Estimated by a model fitted to DFT

With surrogate HSE06, we obtain for the Ba_Cu-Ge_Cu complex in cuprite (Cu2O) (remark: shallow levels aren't counted) a (+1/0) level measured from the valence band maximum of 1.34 eV. Calculations on Fe on the Ga sublattice directly beside As occupying one Ga site in zinc-blende GaAs in F-43m with ML-estimated HSE06 (remark: shallow levels aren't counted) yield a transition level above valence band (+1/0) of 0.68 eV. With ML-predicted HSE06, we obtain for the nearest-neighbour configuration of F at a site normally held by O and La at a site normally held by Hf in polar orthorhombic HfO2 (remark: shallow levels aren't counted) a ε(0/-2) referenced to the valence band edge of 5.49 eV. With ML-HSE06, we obtain for the N_i-Si_i pair in diamond cubic Si in Fd-3m (remark: shallow levels aren't counted) a ε(+1/-1) referenced to the valence band edge of 1.09 eV. Calculations on a complex of aluminum substituting for silicon and potassium in place of one silicon atom in α-quartz SiO2 with ML-HSE06 (remark: shallow levels aren't counted) yield a 0/-1 thermodynamic level (from VBM) of 2.34 eV. With ML-predicted HSE06, we obtain for a complex of a carbon interstitial and interstitial manganese in 4H-SiC (remark: shallow levels aren't counted) a thermodynamic charge transition level (+3/+2) from the valence band of 0.13 eV. Calculations on N on Si's site next to interstitial O in β-Si3N4 in P63/m with estimated HSE06 (remark: shallow levels aren't counted) yield a location of ε(0/-1) above the valence band edge of 1.84 eV. With ML-HSE06, we obtain for the P_Ga-Cr_i pair in hexagonal GaN (remark: shallow levels aren't counted) a +1/0 level, VBM-referenced of 2.71 eV. Calculations on an Al_N substitution paired with Ca replacing an Al atom in wurtzite AlN with ML-estimated HSE06 (remark: shallow levels aren't counted) yield a -2/-3 thermodynamic level (from VBM) of 5.32 eV. With ML-estimated HSE06 hybrid DFT, we obtain for a B-for-Si substitution next to an interstitial vanadium atom in zircon-type HfSiO4 (remark: shallow levels aren't counted) a transition level above valence band (+1/0) of 4.41 eV. Calculations on a complex of a tin atom occupying a scandium site and interstitial beryllium in cubic Sc2O3 in Ia-3 with surrogate HSE06 (remark: shallow levels aren't counted) yield a +3/+1 thermodynamic level (from VBM) of 3.53 eV. Calculations on the Ta_In-H_i complex in zinc-blende InP with estimated HSE06 (remark: shallow levels aren't counted) yield a E(+3/+1) − E_VBM of 0.41 eV. Calculations on a nearest-neighbor pair of an extra, interstitial Cl atom and Si substituting for Al in α-Al2O3 in R-3c with surrogate HSE06 (remark: shallow levels aren't counted) yield a E(+1/0) − E_VBM of 4.04 eV. With ML-estimated HSE06, we obtain for the K_Zr-Cl_i pair in monoclinic ZrO2 (remark: shallow levels aren't counted) a position of the +2/+1 level above the VBM of 0.77 eV. Calculations on a Zn atom occupying a Ga site beside substitutional Ba on the In sublattice in crystalline InGaZnO4, with Ga and Zn ordered in rows with ML-HSE06 (remark: shallow levels aren't counted) yield a +1/0 charge-state transition energy above the VBM of 0.37 eV. Calculations on the Zn_Cd-Co_i pair in zinc-blende CdTe with ML-HSE06 (remark: shallow levels aren't counted) yield a ε(+2/+1) − E_V of 0.24 eV. Calculations on the nearest-neighbour configuration of Ga on the Zn sublattice and an interstitial C atom in wurtzite ZnO with surrogate HSE06 (remark: shallow levels aren't counted) yield a position of the +3/+2 level above the VBM of 0.53 eV. With surrogate HSE06, we obtain for La on Mg's site next to Sn on Mg's site in MgO in Fm-3m (remark: shallow levels aren't counted) a ε(+3/+1) above the valence band maximum of 4.06 eV. With ML-HSE06, we obtain for Nb on Ca's site next to interstitial K in fluorite CaF2 (remark: shallow levels aren't counted) a position of the +3/+2 level above the VBM of 3.88 eV. With surrogate HSE06, we obtain for interstitial Cl next to interstitial N in bixbyite Y2O3 (remark: shallow levels aren't counted) a transition level for -3/-4 relative to the VBM of 4.61 eV. Calculations on a nearest-neighbor pair of a C_i interstitial and tungsten replacing a germanium atom in rutile GeO2 with ML-HSE06 (remark: shallow levels aren't counted) yield a ε(+2/+1) − E_V of 2.5 eV. With estimated HSE06, we obtain for Li at an interstitial site immediately neighbouring La substituting for Ti in rutile (TiO2) (remark: shallow levels aren't counted) a transition level above valence band (+1/0) of 0.47 eV. With ML-predicted HSE06, we obtain for a Ca_In substitution next to an oxygen atom at an interstitial site in bixbyite In2O3 (remark: shallow levels aren't counted) a transition level above valence band (+2/+1) of 0.18 eV. With ML-HSE06, we obtain for I on the O site beside Cu on the Ga site in β-Ga2O3 in C2/m (remark: shallow levels aren't counted) a ε(0/-1) − E_V of 2.55 eV. Calculations on the Ga_O-V_O complex in hexagonal La2O3 with ML-HSE06 (remark: shallow levels aren't counted) yield a 0/-1 level, VBM-referenced of 4.06 eV. Calculations on Sn on the Al sublattice as a nearest neighbour of the Be interstitial in rhombohedral LaAlO3 in R-3c with surrogate HSE06 (remark: shallow levels aren't counted) yield a position of the +3/+1 level above the VBM of 4.33 eV. With ML-estimated HSE06, we obtain for the C interstitial adjacent to substitutional Y on the Ga site in CuAu-I ordered InGaAs2 in P-4m2 (an ordered alloy) (remark: shallow levels aren't counted) a E(+2/0) − E_VBM of 0.26 eV. With ML-predicted HSE06, we obtain for Y at a B site paired with an extra, interstitial H atom in cubic BAs in F-43m (remark: shallow levels aren't counted) a +1/-1 thermodynamic level (from VBM) of 0.98 eV. Calculations on the nearest-neighbour pair of substitutional Te on the O site and P occupying one N site in sinoite (Si2N2O) with ML-HSE06 (remark: shallow levels aren't counted) yield a location of ε(+2/+1) above the valence band edge of 1.12 eV. Calculations on an Al atom occupying a Ge site next to a Lu_Si substitution in zinc-blende SiGe in F-43m (an ordered alloy) with ML-predicted HSE06 (remark: shallow levels aren't counted) yield a location of ε(+1/0) above the valence band edge of 0.06 eV. Calculations on the Se_C-Si_C complex in cubic diamond (C) with ML-HSE06 (remark: shallow levels aren't counted) yield a ε(+2/+1) − E_V of 2.54 eV. Calculations on the first-neighbour pair formed by Li at a site normally held by Zr and one N atom in an interstitial position in Hf0.5Zr0.5O2 in hafnia's polar orthorhombic form, with Hf and Zr in alternate (001) planes with estimated HSE06 (remark: shallow levels aren't counted) yield a transition level above valence band (-2/-4) of 3.4 eV.